InSbTeO5F2 in P21/c (at 300 K) was studied in ML-r2SCAN, where its four phonon percent of heat carrying phonons scattering equals 10.5.
Ca(AsF6)F in P-1 (at 300 K) was studied in ML-r2SCAN, where its four phonon percent of heat carrying phonons scattering equals 25.8.
barium germanide (Ba2Ge) in Fm-3m (at 300 K) was studied in ML-r2SCAN, where its four phonon percent of heat carrying phonons scattering equals 10.8.
Within ML-r2SCAN, mercury cadmium sulfide (HgCd2S3) in Imm2 (at 300 K) is found to have a four phonon percent of heat carrying phonons scattering of 38.7.
Sr7SnAs16O48 in Cc (at 300 K) was studied in ML-r2SCAN, where its four phonon percent of heat carrying phonons scattering equals 12.2.
CsPTeS2 in Immm (at 300 K) was studied in ML-r2SCAN+rVV10, where its four phonon percent of heat carrying phonons scattering equals 19.6.
Within ML-r2SCAN+rVV10, Cs5Ge3TeS8 in Pnma (at 300 K) is found to have a four phonon percent of heat carrying phonons scattering of 15.6.
Pm2Be8Hg2Te4Se7 in R3m (at 300 K) was studied in ML-r2SCAN, where its four phonon percent of heat carrying phonons scattering equals 16.2.
Ca3Ga2Ge3O12 in Ia-3d (at 300 K) was studied in ML-r2SCAN, where its four phonon percent of heat carrying phonons scattering equals 3.09.
Within ML-r2SCAN+U, FeIn(SmO3)2 in R-3 (at 300 K) is found to have a four phonon percent of heat carrying phonons scattering of 16.6.
Within ML-r2SCAN+rVV10, Ba2SrCaSb2O in Immm (at 300 K) is found to have a four phonon percent of heat carrying phonons scattering of 11.1.
calcium zirconium sulfide (Ca2Zr3S8) in C2/m (at 300 K) was studied in ML-r2SCAN, where its four phonon percent of heat carrying phonons scattering equals 5.9.
Within ML-r2SCAN+rVV10, tin ditelluride (SnTe2) in Fdd2 (at 300 K) is found to have a four phonon percent of heat carrying phonons scattering of 25.8.
FePdTe2O6 in P-1 (at 300 K) was studied in ML-r2SCAN+U, where its four phonon percent of heat carrying phonons scattering equals 8.3.
Within ML-r2SCAN, strontium scandate (SrSc2O4) in Fd-3m (at 300 K) is found to have a four phonon percent of heat carrying phonons scattering of 4.07.
Y7Zr3PO19 in I41/amd (at 300 K) was studied in ML-r2SCAN, where its four phonon percent of heat carrying phonons scattering equals 11.2.
Zn2CdTe2Se in Cmc21 (at 300 K) was studied in ML-r2SCAN+rVV10, where its four phonon percent of heat carrying phonons scattering equals 17.0.
strontium lanthanum chromium oxide (SrLaCrO4) in I4mm (at 300 K) was studied in ML-r2SCAN+U, where its four phonon percent of heat carrying phonons scattering equals 12.7.
Cs2PtO3 in Fddd (at 300 K) was studied in ML-r2SCAN, where its four phonon percent of heat carrying phonons scattering equals 15.8.
LiPN2 in I-42d (at 300 K) was studied in ML-r2SCAN, where its four phonon percent of heat carrying phonons scattering equals 3.34.
NaLiMnSe2O8 in P-1 (at 300 K) was studied in ML-r2SCAN+U, where its four phonon percent of heat carrying phonons scattering equals 24.5.
V2O5 in C2/m (at 300 K) was studied in ML-r2SCAN, where its four phonon percent of heat carrying phonons scattering equals 12.1.
Within ML-r2SCAN, La2Pt2O5 in P2/m (at 300 K) is found to have a four phonon percent of heat carrying phonons scattering of 6.4.
Within ML-r2SCAN, ordered Mg0.2Zn0.8Se in P3m1 (at 300 K) is found to have a four phonon percent of heat carrying phonons scattering of 16.1.